| Crystal | Symmetry | Theory | Result |
|---|---|---|---|
| LaAg2Sn | Fmm2 | ML-r²SCAN | elastic constant C<sub>66</sub> 26.3 GPa |
| C<sub>10</sub>H<sub>11</sub>NTe | P-1 | ML-r²SCAN+rVV10 | density of states effective mass for electrons 4.7 mₑ |
| Y<sub>6</sub>MnGe<sub>2</sub>S<sub>14</sub> | P3 | ML-r²SCAN | average sound velocity 3.19 km/s |
| YMg<sub>6</sub>Ag<sub>4</sub>MoRu<sub>3</sub> | P-6m2 | ML-r²SCAN | lowest plasmon energy 11.2 eV |
| AgAsSb<sub>2</sub>Se<sub>6</sub> | R-3 | ML-r²SCAN+rVV10 | Young's modulus E 39.9 GPa |
| CuNiPo2Te6Pb5 | C2 | ML-r²SCAN+rVV10 | density of states at the Fermi energy 0.267 per eV per atom |
| Ba2Na2ZrSe6 | Pc | ML-r²SCAN+rVV10 | Young's modulus E 43.1 GPa |
| LaZn<sub>2</sub>Al<sub>6</sub> | P4/mmm | ML-r²SCAN | elastic constant C<sub>13</sub> 62 GPa |
| La<sub>2</sub>IrAgAu | I4/mmm | ML-r²SCAN | calculated density 10.3 g/cm³ |
| CeMgCl<sub>6</sub> | C2/m | ML-r²SCAN | r2SCAN band gap without spin-orbit coupling 1.52 eV |
| Ni<sub>2</sub>V<sub>2</sub>O<sub>7</sub> | P1 | ML-r²SCAN+U | separation of the two highest valence bands in the VBM spin channel 0.050 eV |
| CoAgIr8Pd2 | C2/m | ML-r²SCAN | Debye temperature 368 K |